Machine-learning estimates for real and hypothetical materials (not calculations)

When KHfThUO6 (P-1) is calculated with ML-r2SCAN+U, the spacing of the two lowest conduction bands in the spin channel of the CBM is 0.1 eV.

We ran ML-r²SCAN on Gd<sub>5</sub>Y<sub>3</sub>S<sub>12</sub> (I2<sub>1</sub>2<sub>1</sub>2<sub>1</sub>) and found that its spacing of the two lowest conduction bands in the spin channel of the CBM is 0.1 eV.

When Cs<sub>2</sub>KCrBr<sub>6</sub> (Fm-3m) is calculated with ML-r2SCAN+U+rVV10, the spacing of the two lowest conduction bands in the spin channel of the CBM is 0.1 eV.

When NaCrF<sub>6</sub> (Pnma) is calculated with ML-r2SCAN+U, the spacing of the two lowest conduction bands in the spin channel of the CBM is 0.0 eV.